Estimated by a model fitted to DFT

With ML-estimated r²SCAN+rVV10, we obtain for I4/mcm Nb5Si3(110) on P-31m Ta2N(10-10) an ideal work of separation of 4.99 J/m^2.
Calculations on Fe (110)/spinel-type MgAl2O4 (001) with ML-estimated r²SCAN+rVV10 (remark: this method failed a lab check: a work of adhesion's change between two substrates) yield an ideal work of separation of 1.08 J/m^2.